Machine-learned estimates follow: all values approximate what the named method would give, and none is a calculation or measurement. Some random noise has been added.

If ML-estimated r2SCAN is used for a single Co interstitial at the buried interface of PtGe2 (CaCl2 type)-covered Si(001) (remark: an idealized interface), the resulting interface segregation energy is -1.84 eV.
Within the ML-estimated r2SCAN approximation, the dopant segregation energy for La5Si3 on Ge(001) with Al at an interstitial site at the interface (remark: an idealized interface) takes the value -3.0 eV.
In ML-estimated r2SCAN, the segregation energy per atom (most stable interface position minus a position inside the semiconductor) associated with a single S atom replacing Si at an interface site in the amorphous Al0.9Mg0.1O1.45/SiGe(001) stack (remark: an idealized interface; a learned potential made the glass) is -1.5 eV.
Next is one As atom in place of a host Ge atom at the interface that Ge(001) forms with Sc (remark: an idealized interface), where ML-estimated r2SCAN puts the solute segregation energy (energy with the dopant at its preferred interface site less that with it in the semiconductor) at -1.4 eV.
Estimated energy of segregation (dopant at the optimal interface site minus dopant in the semiconductor) for the Co interstitial at the boundary between SiGe(110) and a film of Ta (bcc) (remark: an idealized interface) (ML-estimated r2SCAN): about -2.2 eV.
The ML-estimated r2SCAN segregation energy for substitutional As at the junction of Au and Ge(111) (remark: an idealized interface) is -0.61 eV.
Note on one Ru atom in an interstitial position located at the SiGe(110)/Re (hcp) boundary (remark: an idealized interface): interface segregation energy (referenced to the dopant inside the semiconductor, negative if the best interface site attracts it) with ML-estimated r2SCAN is -2.34 eV.
Our ML-estimated r2SCAN estimate of the interface segregation energy (referenced to the dopant inside the semiconductor, negative if the best interface site attracts it) for Te on a host lattice site at the plane of contact between Pb (fcc) and Si(001) (remark: an idealized interface) is about -2.40 eV.
The ML-estimated r2SCAN value of the dopant segregation energy for the Fe interstitial at the boundary between Si(110) and a film of Hf (remark: an idealized interface) is -2.48 eV.
We report the ML-estimated r2SCAN segregation energy (best interface site versus semiconductor bulk, negative values favour pile-up) for one As atom in place of a host Si atom at the interface of amorphous ZrO1.71N0.19 on SiGe3(001) (remark: an idealized interface; a learned potential made the glass) as about -0.5 eV.
Going by ML-estimated r2SCAN, the segregation energy (final minus initial energy as the dopant leaves the semiconductor interior for the best interface site) for a single C atom replacing Si at the interface of HfIr3 on Si(111) (remark: an idealized interface) should be about -0.60 eV.
Note on a single Ti interstitial at the plane of contact between Hf and Si(001) (remark: an idealized interface): minimum segregation energy (interface minus semiconductor interior, at the most favourable site) with ML-estimated r2SCAN is about -1.1 eV.
Checked the ML-estimated r2SCAN interfacial segregation energy for a substitutional P atom at the boundary between Si(001) and a film of alpha-FeSi2 (remark: an idealized interface) and got -0.6 eV.
Our ML-estimated r2SCAN estimate of the interfacial segregation energy for a single Nb interstitial at the NiSi2/Si(110) interface (remark: an idealized interface) is -2.6 eV.
Evaluating the interfacial dopant segregation energy for substitutional Sb at the Si(001) face beneath a layer of TaMoN (relaxed from COD 1525430) (remark: an idealized interface) with ML-estimated r2SCAN gives -1.0 eV.
Here the segregation energy (negative when the best interface site is more stable than a site inside the semiconductor) for one vanadium atom in an interstitial position at the boundary between Si(111) and a film of Yb (remark: an idealized interface) is given by ML-estimated r2SCAN as -1.5 eV.
What does ML-estimated r2SCAN give for the interface segregation energy (lowest-energy interface site minus semiconductor bulk site) of interstitial Al where Lu5Si3 meets Ge(001) (remark: an idealized interface)? -2.8 eV.
